monoclinic BaSrCd2O4 (space group P2_1) / ML-hybrid DFT (HSE06) / electronic contribution to the dielectric constant 3.92
BaTb2YBiSe7 (space group I-42m) / ML-r²SCAN and r²SCAN+rVV10 / electronic contribution to the dielectric constant 8.6
LiZn6BiO8 (space group Fm-3m) / ML-DFT (r2SCAN) / electronic dielectric permittivity εel (r2SCAN meta-GGA) 5.38
trigonal Ra2Ba4Au3Sb3 (space group P-3m1) / ML-DFT (r2SCAN) / electronic dielectric permittivity εel (r2SCAN meta-GGA) 13.0
orthorhombic Ca2Sn3Pt5Se5 (space group P222_1) / ML-DFT (r2SCAN) / electronic contribution to the dielectric constant 18.1
tetragonal SiBiSbS5 (space group I4mm) / ML-r²SCAN and r²SCAN+rVV10 / electronic contribution to the dielectric constant 8.0
orthorhombic CuAsS2 (space group Pna2_1) / ML-DFT (r2SCAN) / electronic contribution to the dielectric constant 11.9
triclinic Nb6O11 (space group P-1) / ML-r²SCAN+U and HSE06 / electronic contribution to the dielectric constant 9.7